Values estimated by a neural network for materials that may not exist:

CsCuGeTe3 (space group C2221), Cs on Ge's site; ML-r²SCAN+rVV10 with HSE06 band edges (remark: further charges may be stable); transition level above valence band (+1/0): 0.27 eV
Sr$_{2}$ScAsO$_{6}$ (space group No. 225), vacancy on the strontium sublattice (VSr); ML-HSE06 (remark: further charges may be stable); transition level above valence band (+1/0): 0.38 eV
RbHg$_{2}$O$_{2}$ (space group No. 12), vacancy on the mercury sublattice (VHg); ML-r²SCAN with HSE06 band edges (remark: further charges may be stable); transition level above valence band (+1/0): 0.71 eV
Ba$_{2}$AlNbO$_{6}$ (space group No. 160), vacancy on the oxygen sublattice (VO); ML-DD-RSH-CAM (remark: further charges may be stable); transition level above valence band (+1/0): 4.74 eV